Predictions of a model fitted to DFT for materials that may not exist (not first-principles results)

ML-DFT (r2SCAN) gives BiSiSe3 in P-31m a modulus of rigidity of 10.9 GPa.
ML-r2SCAN+rVV10 gives BaGe2Cl6·H2O in No. 2 a modulus of rigidity of 7.9 GPa.
ML-DFT (r2SCAN) gives LaPtZn3 in P3m1 a modulus of rigidity of 24.9 GPa.
ML-DFT (r2SCAN) predicts that NaCPdH6 in No. 216 has a modulus of rigidity of 16.3 GPa.
ML-DFT (r2SCAN) predicts that Ba2SrB6O12 in I4/mmm has a modulus of rigidity of 26.5 GPa.
ML-DFT (r2SCAN) predicts that BaPdSnS4 in No. 140 has a modulus of rigidity of 13.6 GPa.
ML-DFT (r2SCAN) gives Y5Fe4Ni4Sn2B4Rh in P4/mmm a modulus of rigidity of 64 GPa.
ML-DFT (r2SCAN) gives Li12Sc3BF24 in Pca21 a modulus of rigidity of 30.8 GPa.